monoclinic RbKSeO$_{4}$ [P2$_{1}$/m, No. 11] was studied in ML-r2SCAN shifted to the HSE06 gap, where its direct absorption onset at α = 10 μm⁻¹ equals 7.3 eV.
Within ML-r2SCAN shifted to the HSE06 gap, Cs4Nb5O3F21 [Cm] is found to have a direct absorption onset at α = 10 μm⁻¹ of 3.1 eV.
V12Te2ClO24 [P21] was studied in ML-r2SCAN+U shifted to the HSE06 gap, where its direct absorption onset at α = 10 μm⁻¹ equals 1.9 eV.
monoclinic Li$_{2}$Zn$_{3}$F$_{8}$ [C2/m, No. 12] was studied in ML-r2SCAN shifted to the HSE06 gap, where its direct absorption onset at α = 10 μm⁻¹ equals 8.7 eV.
Within ML-r2SCAN+rVV10 shifted to the HSE06 gap, orthorhombic Cs$_{3}$Gd$_{2}$Cd$_{2}$I$_{2}$Cl$_{13}$ [Cmme, No. 67] is found to have a direct absorption onset at α = 10 μm⁻¹ of 3.8 eV.
CMnO2 [C2/m] was studied in ML-r2SCAN+U shifted to the HSE06 gap, where its direct absorption onset at α = 10 μm⁻¹ equals 5.2 eV.
orthorhombic BaGe$_{6}$N$_{8}$ [Imm2, No. 44] was studied in ML-r2SCAN shifted to the HSE06 gap, where its direct absorption onset at α = 10 μm⁻¹ equals 4.9 eV.
orthorhombic CaSnO$_{3}$ (calcium metastannate) [Cmcm, No. 63] was studied in ML-r2SCAN shifted to the HSE06 gap, where its direct absorption onset at α = 10 μm⁻¹ equals 5.2 eV.
Within ML-r2SCAN shifted to the HSE06 gap, Mg4Zr3TiO12 [P-1] is found to have a direct absorption onset at α = 10 μm⁻¹ of 5.2 eV.
Within ML-r2SCAN+U shifted to the HSE06 gap, trigonal AcCrTeO$_{6}$ [P$\bar{3}$1c, No. 163] is found to have a direct absorption onset at α = 10 μm⁻¹ of 5.5 eV.
Within ML-r2SCAN+U+rVV10 shifted to the HSE06 gap, orthorhombic MoBr$_{2}$Cl [Pmmn, No. 59] is found to have a direct absorption onset at α = 10 μm⁻¹ of 3.6 eV.
Rb2OSBr4 [Cmcm] was studied in ML-r2SCAN+rVV10 shifted to the HSE06 gap, where its direct absorption onset at α = 10 μm⁻¹ equals 3.5 eV.
monoclinic Sr$_{2}$V$_{5}$TeO$_{15}$ [C2/c, No. 15] was studied in ML-r2SCAN+U shifted to the HSE06 gap, where its direct absorption onset at α = 10 μm⁻¹ equals 1.9 eV.
Within ML-r2SCAN shifted to the HSE06 gap, monoclinic Ba$_{2}$AgGaS$_{4}$ [P2$_{1}$/m, No. 11] is found to have a direct absorption onset at α = 10 μm⁻¹ of 3.9 eV.
monoclinic Rb$_{2}$Nb$_{2}$Sb$_{2}$S$_{11}$ [P2$_{1}$/m, No. 11] was studied in ML-r2SCAN+rVV10 shifted to the HSE06 gap, where its direct absorption onset at α = 10 μm⁻¹ equals 2.3 eV.
Within ML-r2SCAN+U+rVV10 shifted to the HSE06 gap, triclinic Te$_{5}$H$_{6}$N$_{2}$CdO$_{6}$ [P$\bar{1}$, No. 2] is found to have a direct absorption onset at α = 10 μm⁻¹ of 3.9 eV.